Compound & Space group & Method & Plasma frequency [eV] \\
\hline
Ca3PdPt6B2 & R-3m & ML-r²SCAN & 3.12 \\
CaY3 & P6_3/mmc & ML-r²SCAN & 1.83 \\
Ti3TaC4 & P4/mmm & ML-r²SCAN & 5.08 \\
La2AgSn2 & P4/mbm & ML-r²SCAN & 2.59 \\
Mg3Pt8Zn3 & Immm & ML-r²SCAN & 4.37 \\
Ce4Fe3B6 & P4/mmm & ML-r²SCAN & 1.52 \\
Y3Ag3SnSe8 & P4/mmm & ML-r2SCAN+rVV10 & 1.05 \\
silicon monophosphide & I4mm & ML-r²SCAN & 6.89 \\
Mn2VMo & Immm & ML-r²SCAN & 4.14 \\
ScTaPd2 & P4/mmm & ML-r²SCAN & 5.69 \\
Hf4AuC2As & C2 & ML-r²SCAN & 2.85 \\
Ag2Bi2O3 & P-1 & ML-r2SCAN+rVV10 & 2.54 \\